crystal	symmetry	functional	minimum plasma energy ħω_p [eV]
Sn2CuHf	Pnma, #62	ML-DFT-r2SCAN	3.0
SrRhPd6	P4/mmm	ML-DFT-r2SCAN	3.2
Pd6CoMn	P4/mmm, #123	ML-DFT-r2SCAN	5.4
MoSn5Cu2HfLa	Pmm2, #25	ML-DFT-r2SCAN	1.7